formula; theory; remark; work of separation W_sep [J/m^2]
film of Cd(0001) on Ni2B(112); ML-r²SCAN+rVV10; this method failed a lab check; 2.32
film of Ca(111) on MgO(110); ML-r²SCAN+rVV10; this method failed a lab check; 1.80
Pt(001) on Li3PO4(010) (lithiophosphate structure); ML-r²SCAN+rVV10; this method failed a lab check; 0.76
film of CuPd(110) on Ta2C(01−11); ML-r²SCAN+rVV10; this method failed a lab check; 3.81
CuZn(110) on Si2N2O(110) (sinoite structure); ML-r²SCAN+rVV10; this method failed a lab check; 1.58
film of Na(110) on RuB2(210); ML-r²SCAN+rVV10; this method failed a lab check; 1.75
Co(0001) on LaB6(111) (calcium hexaboride structure); ML-r²SCAN+rVV10; this method failed a lab check; 2.64
Tl(0001) on Pt2Si(112) (ThH2 structure); ML-r²SCAN+rVV10; this method failed a lab check; 1.72
film of Ir(001) on B-terminated AlB2(0001); ML-r²SCAN+rVV10; this method failed a lab check; 5.14
film of NiAl(110) on N-terminated ε-TaN-structured TaN(11−21); ML-r²SCAN+rVV10; this method failed a lab check; 2.54
Pb(001) on SrF2(110) (fluorite structure); ML-r²SCAN+rVV10; this method failed a lab check; 0.28
Rh(001) on SnO(001) (litharge structure); ML-r²SCAN+rVV10; this method failed a lab check; 2.54
film of Ru(0001) on Nb-terminated Nb2AlC(0001); ML-r²SCAN+rVV10; this method failed a lab check; 5.89
film of CuZn(110) on La-terminated La2SiO5(010); ML-r²SCAN+rVV10; this method failed a lab check; 0.82
Ni(001) on V-ended V3Si(001) (A15 structure); ML-r²SCAN+rVV10; this method failed a lab check; 4.87
film of Cu3Au(111) on β-gallia-structured Ga2O3(100); ML-r²SCAN+rVV10; this method failed a lab check; 0.75
film of Ni(111) on WSi2(101); ML-r²SCAN+rVV10; this method failed a lab check; 4.28
NiAl(110) on KTaO3(110) (cubic perovskite structure); ML-r²SCAN+rVV10; this method failed a lab check; 0.95
film of Bi(0001) on Ti-terminated Ti5Si3(0001); ML-r²SCAN+rVV10; this method failed a lab check; 1.72
film of Cd(0001) on Al2SiO5(101); ML-r²SCAN+rVV10; this method failed a lab check; 0.44
film of Sb(0001) on Ti-terminated Ti2AlN(0001); ML-r²SCAN+rVV10; this method failed a lab check; 2.17
film of Rh(111) on ZrC(110); ML-r²SCAN+rVV10; this method failed a lab check; 4.88
CoAl(110) on Si-ended Ti3SiC2(0001) (312 MAX structure); ML-r²SCAN+rVV10; this method failed a lab check; 3.70
film of Sr(001) on MoB2(01−12); ML-r²SCAN+rVV10; this method failed a lab check; 2.18